Estimated by a model fitted to DFT

ML-estimated DFT-HSE06 gives a B–In defect pair (B_C–In_Si) in 4H-carborundum (P6_3mc) a pair binding energy for B_C⁺¹ + In_Si⁰ -> (B_C-In_Si)⁺¹ (energy released on pairing) of 1.36 eV.